ML-DFT (r2SCAN) gives Y4PtAg in F-43m a plasmonic figure of merit −ε′/ε″ at 633 nm of 0.04. ML-DFT (r2SCAN) gives AlAu₄Cu₃Y₂ in P4̄m2, no. 115 a plasmonic figure of merit −ε′/ε″ at 633 nm of 1.31. ML-DFT (r2SCAN) gives Ge₅Mg in C2/m, no. 12 a plasmonic figure of merit −ε′/ε″ at 633 nm of 0.03. ML-r2SCAN+rVV10 gives Au₂BiZn in Fm3̄m, no. 225 a plasmonic figure of merit −ε′/ε″ at 633 nm of 0.65. ML-DFT (r2SCAN) gives NaPt₅Sb in R3̄, no. 148 a plasmonic figure of merit −ε′/ε″ at 633 nm of 0.23. ML-DFT (r2SCAN) gives B₇IrSc₃ in Cmcm, no. 63 a plasmonic figure of merit −ε′/ε″ at 633 nm of 0.00. ML-DFT (r2SCAN) gives NbCoAs in Pnma a plasmonic figure of merit −ε′/ε″ at 633 nm of 0.00. ML-DFT (r2SCAN) predicts that Ag₄CaIn₂Sc in R3̄m, no. 166 has a plasmonic figure of merit −ε′/ε″ at 633 nm of 0.46. ML-DFT (r2SCAN) gives AlIn₂ in Cmmm, no. 65 a plasmonic figure of merit −ε′/ε″ at 633 nm of 2.81. ML-DFT (r2SCAN) gives Mg₂Pt₅Zr in I4/mmm, no. 139 a plasmonic figure of merit −ε′/ε″ at 633 nm of 0.00. ML-DFT (r2SCAN) gives Pd₃Ta₂Zn₆ in P6̄2m, no. 189 a plasmonic figure of merit −ε′/ε″ at 633 nm of 0.24. ML-DFT (r2SCAN) gives YCu2 in I4/mmm a plasmonic figure of merit −ε′/ε″ at 633 nm of 0.09.